Estimates for ideal, clean interfaces

B2 VTc(110)/trigonal HfS₂(0001)
functional: ML-r²SCAN+rVV10
remark: this method failed a lab check: work of separation
work of separation: 1.77 J m⁻²

fcc Au(111)/tetragonal WSi₂(101)
functional: ML-r²SCAN+rVV10
work of separation: 2.35 J m⁻²